| compound | functional | remark | reversible work of separation per unit interface area [J m⁻²] |
|---|---|---|---|
| RuSe2 bilayer | ML-r2SCAN+rVV10 | this method failed a lab check | 0.435 |
| SnCPH3O3 bilayer | ML-r2SCAN+rVV10 | this method failed a lab check | 0.205 |
| bilayer CoPSe3 | ML-r2SCAN+rVV10 | this method failed a lab check | 0.296 |
| NbInTe4 bilayer | ML-r2SCAN+rVV10 | this method failed a lab check | 0.324 |
| TcCl3 bilayer | ML-r2SCAN+rVV10 | this method failed a lab check | 0.226 |
| LiBrO2 bilayer | ML-r2SCAN+rVV10 | this method failed a lab check | 0.321 |
| bilayer V2Te2O7F2 | ML-r2SCAN+rVV10 | this method failed a lab check | 0.795 |
| Fe2S bilayer | ML-r2SCAN+rVV10 | this method failed a lab check | 0.422 |
| BaPSe3 bilayer | ML-r2SCAN+rVV10 | this method failed a lab check | 0.252 |
| AgAlP2Se6 bilayer | ML-r2SCAN+rVV10 | this method failed a lab check | 0.257 |
| bilayer NiTl2Se4 | ML-r2SCAN+rVV10 | this method failed a lab check | 0.378 |
| CrSe2 bilayer | ML-r2SCAN+rVV10 | this method failed a lab check | 0.441 |
| bilayer V2Se3 | ML-r2SCAN+rVV10 | this method failed a lab check | 0.344 |
| CeTe3 bilayer | ML-r2SCAN+rVV10 | this method failed a lab check | 0.369 |
| bilayer GaSiTe3 | ML-r2SCAN+rVV10 | this method failed a lab check | 0.271 |
| TiTe5 bilayer | ML-r2SCAN+rVV10 | this method failed a lab check | 0.291 |